Machine-learning estimates, not calculations

Q: What does estimated r2SCAN+rVV10 give for Mg2PN3(100) with a LaZn(110) overlayer (remark: this method failed a lab check: work of separation)?
A: The work of separation W_sep is 1.49 J/m2.

Q: What does estimated r2SCAN+rVV10 give for P63/mmc Ti2AlN(0001) on Fm-3m SrSe(100) (remark: this method failed a lab check: work of separation)?
A: The work of separation W_sep is 1.27 J/m2.

Task: estimate the estimated r2SCAN+rVV10 result for ZrMo2(111) with a NdTe(100) overlayer.
Answer: work of separation W_sep 2.46 J/m2

Q: What does estimated r2SCAN+rVV10 give for Sr2TiO4(110) with a SrMg2As2(10-11) overlayer?
A: The work of separation W_sep is 0.83 J/m2.

Task: estimate the estimated r2SCAN+rVV10 result for MgF2(101) with a LaZn(111) overlayer (remark: this method failed a lab check: work of separation).
Answer: work of separation W_sep 0.79 J/m2

Task: estimate the estimated r2SCAN+rVV10 result for ZnCr2O4(100) with a SnO(001) overlayer.
Answer: work of separation W_sep 0.85 J/m2

Task: estimate the estimated r2SCAN+rVV10 result for Cu2ZnSnS4(001) with a SrTiO3(100) overlayer.
Answer: work of separation W_sep 1.17 J/m2

Task: estimate the estimated r2SCAN+rVV10 result for KGa3(112) with a HoTl(100) overlayer (remark: this method failed a lab check: work of separation).
Answer: work of separation W_sep 2.04 J/m2

Task: estimate the estimated r2SCAN+rVV10 result for AlTaO4(010) with an YPt3(100) overlayer (remark: this method failed a lab check: work of separation).
Answer: work of separation W_sep 1.54 J/m2

Task: estimate the estimated r2SCAN+rVV10 result for GdAlO3(001) with a TiB2(0001) overlayer (remark: this method failed a lab check: work of separation).
Answer: work of separation W_sep 2.65 J/m2

Q: What does estimated r2SCAN+rVV10 give for P63/mmc La(0001) on P63/mmc Co(10-11)?
A: The work of separation W_sep is 3.37 J/m2.

Q: What does estimated r2SCAN+rVV10 give for GaF3(0001) with an In(101) overlayer (remark: this method failed a lab check: work of separation)?
A: The work of separation W_sep is 1.11 J/m2.

Task: estimate the estimated r2SCAN+rVV10 result for RuO2(101) with a TbZn(100) overlayer.
Answer: work of separation W_sep 5.39 J/m2

Q: What does estimated r2SCAN+rVV10 give for Bi2O2Te(112) with a BaSiO3(001) overlayer?
A: The work of separation W_sep is 0.71 J/m2.

Task: estimate the estimated r2SCAN+rVV10 result for ThGe(100) with a Dy(0001) overlayer.
Answer: work of separation W_sep 2.26 J/m2

Task: estimate the estimated r2SCAN+rVV10 result for KPrTe2(0001) with an AlF3(0001) overlayer.
Answer: work of separation W_sep 0.55 J/m2

Task: estimate the estimated r2SCAN+rVV10 result for LuPd(111) with a SrPd2(111) overlayer.
Answer: work of separation W_sep 2.43 J/m2

Task: estimate the estimated r2SCAN+rVV10 result for Pt2Si(112) with a NbRu(111) overlayer.
Answer: work of separation W_sep 4.12 J/m2

Task: estimate the estimated r2SCAN+rVV10 result for V3S(100) with a Cr2AlC(0001) overlayer.
Answer: work of separation W_sep 4.29 J/m2

Q: What does estimated r2SCAN+rVV10 give for RuAl2(111) with a Pt(110) overlayer (remark: this method failed a lab check: work of separation)?
A: The work of separation W_sep is 5.11 J/m2.

Q: What does estimated r2SCAN+rVV10 give for Y3TaO7(100) with an Ir2Si(010) overlayer (remark: this method failed a lab check: work of separation)?
A: The work of separation W_sep is 1.17 J/m2.

Q: What does estimated r2SCAN+rVV10 give for Fe3C(110) with a MgAg(110) overlayer?
A: The work of separation W_sep is 2.31 J/m2.

Task: estimate the estimated r2SCAN+rVV10 result for Cd(0001) with a Ti5Te4(100) overlayer.
Answer: work of separation W_sep 0.41 J/m2

Q: What does estimated r2SCAN+rVV10 give for BAs(110) with a FeNi(100) overlayer (remark: this method failed a lab check: work of separation)?
A: The work of separation W_sep is 2.68 J/m2.